1. LiYGe2Se4 (Cm), Ge vacancy: ML-DD-RSH-CAM (remark: further charges may be stable) (0/-1) defect level above the top of the valence band 0.00 eV
2. (101)-oriented YRuPdSi₂ surface (I4̄m2): ML-r2SCAN meta-GGA specific surface energy 1.90 J/m^2
3. Y₅AlS₄ (I4/m): ML-r2SCAN meta-GGA shear modulus μ 53 GPa
4. I41/a BaWO4(101) on Fm-3m BaTe(100): ML-r²SCAN+rVV10 (remark: this method failed a lab check) ideal work of separation 0.46 J/m^2